Cs4HfPdO6 [C2] by ML-r²SCAN+U => estimated E_gap 1.8 eV